Neural-network predictions for real and hypothetical materials (not simulated directly):

| Crystal | Theory | Remark | Estimated optical gap E_opt from Tauc extrapolation [eV] |
|---|---|---|---|
| amorphous Si77P18La5 oxide | ML-r²SCAN with HSE06's shift | a learned potential made the glass; this method failed a lab check | 7.0 |